Surrogate-model predictions

ML-estimated r2SCAN+rVV10 gives zinc-blende AlSb (110) on top of tetragonal Si3Ge (112) [diamond structure (110)] a work of separation of 1.54 J/m².
ML-estimated r2SCAN+rVV10 predicts that cubic LaRh2 (110) on top of rhombohedral BiAlO3 (11-20) (remark: this method failed a lab check: work of separation) has a work of separation of 2.92 J/m².
ML-estimated r2SCAN+rVV10 predicts that the interface between CuAu (101) and RuB2 (210) (ruthenium diboride structure) (remark: this method has passed no lab check, and failed one on pairs that react) has a work of separation of 2.81 J/m².
ML-estimated r2SCAN+rVV10 gives tetragonal PrOBr (001) on top of tetragonal CuGaTe2 (110) a work of separation of 0.22 J/m².
ML-estimated r2SCAN+rVV10 predicts that Pm-3n V3Sn(100) on P63mc CdS(11-20) (remark: this method failed a lab check: work of separation) has a work of separation of 1.87 J/m².
ML-estimated r2SCAN+rVV10 predicts that the interface between Rh (001) and WSi2 (110) (molybdenum disilicide structure) (remark: this method has passed no lab check, and failed one on pairs that react) has a work of separation of 5.27 J/m².
ML-estimated r2SCAN+rVV10 predicts that hexagonal Be (10-10) on top of cubic Cu3Au (111) has a work of separation of 3.4 J/m².
ML-estimated r2SCAN+rVV10 predicts that F-43m LiAlSi(100) on Pm-3m BaSnO3(110) has a work of separation of 2.88 J/m².
ML-estimated r2SCAN+rVV10 gives Be(0001) on MoSi2(001) (molybdenum disilicide structure) (remark: this method has passed no lab check, and failed one on pairs that react) a work of separation of 2.43 J/m².
ML-estimated r2SCAN+rVV10 gives Pnma BiCuS2(001) on R-3m Ba3Nb2O8(01-12) a work of separation of 0.62 J/m².
ML-estimated r2SCAN+rVV10 gives cubic LaSe (100) on top of CsCl-type LiTl (110) a work of separation of 0.87 J/m².
ML-estimated r2SCAN+rVV10 predicts that C2/c Pd5B2(100) on F-43m GaAs(110) (remark: this method failed a lab check: work of separation) has a work of separation of 1.75 J/m².